Surrogate-model predictions

P6/mmm HfB2(10-11) on Pm-3m TmIn3(110) by ML-predicted r2SCAN+rVV10 -> work of separation 2.5 J/m²
Fm-3m LaH2(110) with a Fm-3m HfN(100) overlayer by ML-predicted r2SCAN+rVV10 -> work of separation 1.2 J/m²
I4/mmm Ba2ZrS4(001) with a Pnma BaI2(100) overlayer by ML-predicted r2SCAN+rVV10 -> work of separation 0.4 J/m²
Pnma GeSe(100) with a P-6m2 NbN(10-10) overlayer by ML-predicted r2SCAN+rVV10 (remark: this method failed a lab check: work of separation) -> work of separation 0.6 J/m²
Pm-3m VRh3(100) with a Pnma ZrGe(110) overlayer by ML-predicted r2SCAN+rVV10 -> work of separation 3.9 J/m²
P63/mcm Hf5Si3(10-10) with a Pm-3n V3Ge(110) overlayer by ML-predicted r2SCAN+rVV10 -> work of separation 4.6 J/m²
Pnma BaBr2(001) with a P63/mmc Er(0001) overlayer by ML-predicted r2SCAN+rVV10 (remark: this method failed a lab check: work of separation) -> work of separation 0.7 J/m²
I41/a SrMoO4(001) on Cmc21 Bi2GeO5(110) by ML-predicted r2SCAN+rVV10 -> work of separation 0.7 J/m²
Pnma SrZnO2(001) with a Cmce Ga(111) overlayer by ML-predicted r2SCAN+rVV10 (remark: this method failed a lab check: work of separation) -> work of separation 1.5 J/m²
R-3m Ca2AsI(10-14) with a P2/c InNbO4(110) overlayer by ML-predicted r2SCAN+rVV10 -> work of separation 1.1 J/m²
Fm-3m Al(111) with a Fm-3m Rh2P(110) overlayer by ML-predicted r2SCAN+rVV10 -> work of separation 3.2 J/m²
P4132 Mo3Al2C(100) with a P6/mmm AlB2(10-12) overlayer by ML-predicted r2SCAN+rVV10 -> work of separation 3.4 J/m²
Fm-3m Mg2Sn(111) with an I4/mmm VNi3(112) overlayer by ML-predicted r2SCAN+rVV10 (remark: this method failed a lab check: work of separation) -> work of separation 2.1 J/m²
R3m KNO3(11-20) with a Fm-3m Au(111) overlayer by ML-predicted r2SCAN+rVV10 (remark: this method failed a lab check: work of separation) -> work of separation 0.4 J/m²
C2/c Pd5B2(100) on P21/c LaTaO4(100) by ML-predicted r2SCAN+rVV10 (remark: this method failed a lab check: work of separation) -> work of separation 1.1 J/m²
Fm-3m Pt(100) with an I41md NbAs(001) overlayer by ML-predicted r2SCAN+rVV10 -> work of separation 5.3 J/m²
P3121 GeO2(10-10) with a Fm-3m VH2(110) overlayer by ML-predicted r2SCAN+rVV10 (remark: this method failed a lab check: work of separation) -> work of separation 2.7 J/m²
P4/mmm SrNb4O6(001) with a P63mc MoN(10-10) overlayer by ML-predicted r2SCAN+rVV10 -> work of separation 1.8 J/m²
Cmcm ZrSi2(001) with an I4/mcm CuAl2(101) overlayer by ML-predicted r2SCAN+rVV10 -> work of separation 2.2 J/m²
P63mc GaN(10-10) with a P63/mmc Be(10-11) overlayer by ML-predicted r2SCAN+rVV10 (remark: this method failed a lab check: work of separation) -> work of separation 2.1 J/m²
F-43m AlAs(110) with an I4/mmm ZrAl3(101) overlayer by ML-predicted r2SCAN+rVV10 (remark: this method failed a lab check: work of separation) -> work of separation 1.7 J/m²
P63/mmc Ru(10-11) with a R-3 Pd20Te7(11-20) overlayer by ML-predicted r2SCAN+rVV10 -> work of separation 3.6 J/m²
C2/m NbAs2(001) on I4/mmm Mn2Au(001) by ML-predicted r2SCAN+rVV10 -> work of separation 3.2 J/m²
P63/mmc WB2(0001) on Fm-3m TbAs(100) by ML-predicted r2SCAN+rVV10 -> work of separation 2.9 J/m²
C2 Ni5Ge3(100) with a Fm-3m Ag(100) overlayer by ML-predicted r2SCAN+rVV10 -> work of separation 2.4 J/m²
C2/c SnNb2O6(100) with a Fm-3m Au(100) overlayer by ML-predicted r2SCAN+rVV10 (remark: this method failed a lab check: work of separation) -> work of separation 0.8 J/m²
P-6m2 LiPd(0001) on R-3m LiPb(01-12) by ML-predicted r2SCAN+rVV10 -> work of separation 2.1 J/m²
P63mc Ru7B3(0001) on P63/mmc Li3As(0001) by ML-predicted r2SCAN+rVV10 (remark: this method failed a lab check: work of separation) -> work of separation 2.4 J/m²
Fd-3m Ge(100) with a F-43m TiPtSn(100) overlayer by ML-predicted r2SCAN+rVV10 -> work of separation 2.1 J/m²
I41/amd Mo2N(100) with a P4/mmm BaNb4O6(100) overlayer by ML-predicted r2SCAN+rVV10 -> work of separation 4.4 J/m²
P-6m2 MoP(10-10) with a Pm-3m FeRh(110) overlayer by ML-predicted r2SCAN+rVV10 -> work of separation 3.5 J/m²
Pnma LaYO3(100) with a Pm-3m SrTl(100) overlayer by ML-predicted r2SCAN+rVV10 (remark: this method failed a lab check: work of separation) -> work of separation 0.9 J/m²